Estimated by a model fitted to DFT

P63mc MoN(10-11) on Fm-3m Ag(111)
functional: ML-estimated r²SCAN+rVV10
work of separation: 2.13 J/m²

C2/m TaAs2(10-1) on Cmcm Nb2B3(111)
functional: ML-estimated r²SCAN+rVV10
work of separation: 1.9 J/m²

CuInSe2 (101) (I-42d) with a CuGaSe2 (101) (I-42d) overlayer
functional: ML-estimated r²SCAN+rVV10
work of separation: 0.83 J/m²

film of Ga (010) on SiC (110) (zinc blende structure)
functional: ML-estimated r²SCAN+rVV10
remark: this method failed its lab check
work of separation: 2.57 J/m²

Ir4Si5 (001) (P2_1/m) with a Na (100) (Im-3m) overlayer
functional: ML-estimated r²SCAN+rVV10
work of separation: 1.43 J/m²

Im-3m Mo(111) on Cmcm YGe(010)
functional: ML-estimated r²SCAN+rVV10
work of separation: 3.14 J/m²

MoS2 (0001) (R3m) with a GaP (100) (F-43m) overlayer
functional: ML-estimated r²SCAN+rVV10
work of separation: 0.3 J/m²

Pnma PbBr2(001) on Pnma TlAgTe(100)
functional: ML-estimated r²SCAN+rVV10
work of separation: 0.47 J/m²

Pd2Si (10-10) (P-62m) with a Cu (110) (Fm-3m) overlayer
functional: ML-estimated r²SCAN+rVV10
work of separation: 3.34 J/m²

NiGe (101) (Pnma) with a PrMg2 (110) (Fd-3m) overlayer
functional: ML-estimated r²SCAN+rVV10
work of separation: 2.62 J/m²

YGe3 (021) (Cmcm) with a TiSi2 (111) (Fddd) overlayer
functional: ML-estimated r²SCAN+rVV10
work of separation: 1.87 J/m²

MgBr2 (0001) (P-3m1) with a BaAg5 (0001) (P6/mmm) overlayer
functional: ML-estimated r²SCAN+rVV10
remark: this method failed a lab check: work of separation
work of separation: 0.38 J/m²